However they are worded, all statements below give machine-learned estimates of the named method's results, not calculations or measurements. Some random noise has been added.

With exchange and correlation described by estimated HSE06, the binding energy for a single Ga vacancy and O on the Sb sublattice side by side in zinc-blende GaSb (remark: all defects neutral) is about 1.15 eV.
We report the estimated r2SCAN interfacial work of separation for the Cu(111)/rock salt-type TiN(001) boundary decorated with B at 2/3 monolayer coverage (remark: not checked against measurements) as 2.04 J/m².
Note that the estimated r2SCAN segregation energy for amorphous SiO2 on Ge(001) with N at an interstitial site at the interface (remark: an idealized interface; a learned potential made the glass) is -1.5 eV.
Using estimated HSE06, we find that the interstitial trapping energy for Ru at an interstitial site trapped by a vacancy whose nearest neighbours include four Ga in germanium (remark: all defects neutral) is 2.4 eV.
Next is SiGe, ordered as zinc blende (the real alloy is random) with the Al interstitial sitting right next to one Ta atom in place of a host Si atom (remark: all defects neutral), where estimated HSE06 puts the binding energy at about 1.5 eV.
Density functional theory with estimated r2SCAN+rVV10 puts the interfacial work of separation for the Au(111)-on-LiNbO3(11-20) (lithium niobate structure) interface carrying 12.2 Ti atoms per square nanometre (remark: this method failed a lab check: a work of adhesion's change between two substrates) at about 3.1 J/m².
Evaluating the association energy (energy released on pairing, with all species neutral) for a pair of adjacent defects in SiGe, ordered as zinc blende (the real alloy is random) comprising Li on the Ge sublattice and the Cu interstitial with estimated HSE06 gives 3.4 eV.
The estimated HSE06 prediction for the defect binding energy (pair and separate parts all uncharged, positive means bound) of a single Cu atom replacing Ge in the first coordination shell of Mg occupying one Ge site in SiGe is 0.86 eV.
